Values estimated by a neural network for materials that may not exist (not simulated directly):

compound & symmetry & case & functional & remark & result \\
\hline
glassy ZnO–B$_{2}$O$_{3}$–Ga$_{2}$O$_{3}$ (78.8 mol% ZnO, 14.5 mol% B$_{2}$O$_{3}$, 6.7 mol% Ga$_{2}$O$_{3}$) & - & - & ML-r²SCAN+rVV10 & a learned potential made the glass & Young's modulus 82 GPa \\
PtSn$_{2}$–Ge(001) interface & - & - & ML-r²SCAN with HSE06 band edges & this method failed a lab check & electron barrier 0.68 eV \\
amorphous As17Ga77Se6 & - & - & ML-r²SCAN+rVV10 & a learned potential made the glass & density 5.43 g/cm³ \\
Ba$_{6}$V$_{3}$O$_{14}$ & P3 & - & ML-r2SCAN & without LO-TO splitting & highest zone-center phonon 895 cm⁻¹ \\
Sb & R-3m & dilute Pb dopant & ML-r²SCAN+rVV10 & - & heat of solution from its element 0.16 eV \\
CrMn$_{2}$(10-11) surface & P6$_{3}$/mmc & - & ML-r2SCAN & - & work function 4.01 eV \\
Mn$_{2}$Pb(PO$_{4}$)$_{3}$ & C2/c & - & ML-r²SCAN+U & - & electron effective mass 2.9 electron masses \\
O$_{3}$Ir(031) surface & Pnma & - & ML-r2SCAN & - & work function 6.76 eV \\
La$_{10}$SnSb$_{3}$TeS$_{4}$ & R3 & - & ML-HSE06 & - & predicted band gap 0.00 eV \\
K$_{4}$CuNb$_{5}$O$_{15}$Br & P4 & - & ML-r²SCAN and HSE06 & - & electronic permittivity 4.39 \\
LiMg$_{2}$AlTe$_{4}$ & P-4m2 & 300 K & ML-r²SCAN+rVV10 & - & isotopically pure lattice thermal conductivity 9.0 W/(m K) \\
SrGd2NiBi2O10 & P-1 & - & ML-r²SCAN+U & without LO-TO splitting & highest zone-center phonon 638 cm⁻¹ \\
Zr4PtAl & I422 & neutral Zr vacancy, Zr-rich & ML-r2SCAN & - & formation energy 2.53 eV \\
Y4V2Sb5Se16 & P3m1 & - & ML-r2SCAN & - & bulk modulus 29.4 GPa \\
YRh$_{2}$–O-terminated diamond(001) interface & - & - & ML-r²SCAN with HSE06 band edges & this method failed a lab check & electron barrier 4.05 eV \\
K$_{8}$FeSb$_{7}$S$_{16}$ & P-1 & - & ML-r²SCAN and r²SCAN+rVV10 & - & static dielectric constant 14.2 \\